Surrogate-model predictions for real and hypothetical materials (not first-principles results)

monolayer TiS3 on PdTe2 was studied in ML-r²SCAN+rVV10 with HSE06 band edges (remark: this method failed a lab check), where its n-type Schottky barrier equals 0.34 eV.

monolayer PdS2 on Ir(111) was studied in ML-r²SCAN+rVV10 with HSE06 band edges (remark: this method failed a lab check), where its n-type Schottky barrier equals 0.75 eV.

monolayer h-BN on 1T-TaS2 was studied in ML-r²SCAN+rVV10 with HSE06 band edges (remark: this method failed a lab check), where its n-type Schottky barrier equals 3.93 eV.

Within ML-r²SCAN+rVV10 with HSE06 band edges, MoTe2 monolayer supported on NiSi2(111) (remark: this method failed a lab check) is found to have an n-type Schottky barrier of 0.61 eV.

Within ML-r²SCAN+rVV10 with HSE06 band edges, MoSe2 monolayer supported on Pd(100) (remark: this method failed a lab check) is found to have an n-type Schottky barrier of 0.99 eV.

HfS2 monolayer supported on VN(100) was studied in ML-r²SCAN+rVV10 with HSE06 band edges (remark: this method failed a lab check), where its n-type Schottky barrier equals 0.26 eV.

Within ML-r²SCAN+rVV10 with HSE06 band edges, WSi2N4 monolayer supported on NiSi2(111) (remark: this method failed a lab check) is found to have an n-type Schottky barrier of 1.47 eV.

ZrS2 monolayer supported on Cu(100) was studied in ML-r²SCAN+rVV10 with HSE06 band edges (remark: this method failed a lab check), where its n-type Schottky barrier equals 0.37 eV.

HfSe2 monolayer supported on Ir(111) was studied in ML-r²SCAN+rVV10 with HSE06 band edges (remark: this method failed a lab check), where its n-type Schottky barrier equals 0.43 eV.

WS2 monolayer supported on Td-MoTe2 was studied in ML-r²SCAN+rVV10 with HSE06 band edges (remark: this method failed a lab check), where its n-type Schottky barrier equals 0.95 eV.

Within ML-r²SCAN+rVV10 with HSE06 band edges, α-In2Se3 monolayer (octahedral In down) supported on IrO2(110) (remark: this method failed a lab check) is found to have an n-type Schottky barrier of 0.13 eV.

Within ML-r²SCAN+rVV10 with HSE06 band edges, MoSe2 monolayer supported on VN(100) (remark: this method failed a lab check) is found to have an n-type Schottky barrier of 0.34 eV.

Within ML-r²SCAN+rVV10 with HSE06 band edges, BiOBr monolayer supported on Ru(11-20) (remark: this method failed a lab check) is found to have an n-type Schottky barrier of -0.52 eV.

PbI2 monolayer supported on Ta(110) was studied in ML-r²SCAN+rVV10 with HSE06 band edges (remark: this method failed a lab check), where its n-type Schottky barrier equals 1.12 eV.

Within ML-r²SCAN+rVV10 with HSE06 band edges, GeS monolayer supported on 1T-TaSe2 (remark: this method failed a lab check) is found to have an n-type Schottky barrier of 1.81 eV.

ZrS2 monolayer supported on RuAl(110) was studied in ML-r²SCAN+rVV10 with HSE06 band edges (remark: this method failed a lab check), where its n-type Schottky barrier equals 0.57 eV.